CaN2SnZn in Pbcn, #60 was studied in ML-r2SCAN (remark: without LO-TO splitting), where its highest zone-center phonon frequency equals 627 cm-1.
Within ML-r²SCAN+rVV10, MgSeTeZn in F222, #22 (remark: without LO-TO splitting) is found to have a highest zone-center phonon frequency of 286 cm-1.
Within ML-r2SCAN, CrHLaO4 in C2/m, #12 (remark: without LO-TO splitting) is found to have a highest zone-center phonon frequency of 2988 cm-1.
AsLi4Sb3Sr4 in Pmc21, #26 was studied in ML-r2SCAN (remark: without LO-TO splitting), where its highest zone-center phonon frequency equals 356 cm-1.
SSb2Se2 in R-3m, #166 was studied in ML-r2SCAN (remark: without LO-TO splitting), where its highest zone-center phonon frequency equals 238 cm-1.
B2Pb2S5 in P41212, #92 was studied in ML-r²SCAN+rVV10 (remark: without LO-TO splitting), where its highest zone-center phonon frequency equals 786 cm-1.
bismuth silicon oxide (Bi12SiO20) in I23, #197 was studied in ML-r2SCAN (remark: without LO-TO splitting), where its highest zone-center phonon frequency equals 807 cm-1.
Cu2Na7O6Rb in C2/m, #12 was studied in ML-r2SCAN (remark: without LO-TO splitting), where its highest zone-center phonon frequency equals 580 cm-1.
Within ML-r2SCAN, CaZn2 in Imma, #74 (remark: without LO-TO splitting) is found to have a highest zone-center phonon frequency of 193 cm-1.
Within ML-r2SCAN, Cu21Fe7Ge12 in P42/n, #86 (remark: without LO-TO splitting) is found to have a highest zone-center phonon frequency of 285 cm-1.
Within ML-r2SCAN, Ba4N4Ti in P-1, #2 (remark: without LO-TO splitting) is found to have a highest zone-center phonon frequency of 681 cm-1.
Br4I12Mn8 in Pna21, #33 was studied in ML-r²SCAN+rVV10 (remark: without LO-TO splitting), where its highest zone-center phonon frequency equals 192 cm-1.
Ca4Ge4O11 in Pm, #6 was studied in ML-r2SCAN (remark: without LO-TO splitting), where its highest zone-center phonon frequency equals 787 cm-1.
ZnAgAlS4 in Imma was studied in ML-r2SCAN (remark: without LO-TO splitting), where its highest zone-center phonon frequency equals 410 cm-1.
Within ML-HSEsol, Al2GeSe in P31c, #159 (remark: without LO-TO splitting) is found to have a highest zone-center phonon frequency of 414 cm-1.
Within ML-r²SCAN+U, K2FeV2O7 in P-421m (remark: without LO-TO splitting) is found to have a highest zone-center phonon frequency of 950 cm-1.
Ca2FO4V in P21/c, #14 was studied in ML-r2SCAN (remark: without LO-TO splitting), where its highest zone-center phonon frequency equals 923 cm-1.
AlSc3Te6 in R3m, #160 was studied in ML-r²SCAN+rVV10 (remark: without LO-TO splitting), where its highest zone-center phonon frequency equals 330 cm-1.
Within ML-r2SCAN, C8CrMg3Nb4 in R-3m, #166 (remark: without LO-TO splitting) is found to have a highest zone-center phonon frequency of 766 cm-1.
Within ML-r2SCAN, BiIn4La7O24U2 in P4/mmm, #123 (remark: without LO-TO splitting) is found to have a highest zone-center phonon frequency of 712 cm-1.
Within ML-r²SCANh, BaFeInO5Ra in I-4m2, #119 (remark: without LO-TO splitting) is found to have a highest zone-center phonon frequency of 701 cm-1.
BaCoF6 in Pnna, #52 was studied in ML-r2SCAN (remark: without LO-TO splitting), where its highest zone-center phonon frequency equals 646 cm-1.
O6ThZr2 in C2/m, #12 was studied in ML-PBE0 (remark: without LO-TO splitting), where its highest zone-center phonon frequency equals 721 cm-1.
pyrochlore gadolinium ruthenate was studied in ML-PBEsol+U (remark: without LO-TO splitting), where its highest zone-center phonon frequency equals 690 cm-1.